Values estimated by a neural network for materials that may not exist (not calculations):

With ML-r²SCAN+rVV10 with HSE06 band edges, we obtain for I4/mmm Na2HgO2(001) on Pnma SnS(100) a barrier height for holes going from Na2HgO2 to SnS of -0.73 eV. Calculations on the trigonal CaI2(0001)/trigonal HfSe2(0001) interface with ML-r²SCAN+rVV10 with HSE06 band edges yield a barrier height for holes going from CaI2 to HfSe2 of -1.02 eV. With ML-r²SCAN+rVV10 with HSE06 band edges, we obtain for Fm-3m KCl(100) on P63mc AlN(0001)A a barrier height for holes going from KCl to AlN of -2.23 eV. Calculations on the tetragonal HfSiO4(100)/monoclinic Ga2Se3(010) interface with ML-r²SCAN+rVV10 with HSE06 band edges yield a barrier height for holes going from HfSiO4 to Ga2Se3 of -3.57 eV.